| crystal | space group | method | remark | result |
|---|---|---|---|---|
| silver bismuth telluride (Ag3Bi7Te12) | C222 | ML-DFT (r2SCAN) | - | hole mass 0.37 m_e |
| Cu/Ge(110) contact | - | ML-r2SCAN with HSE06 band edges | this method failed a lab check | electron barrier 0.52 eV |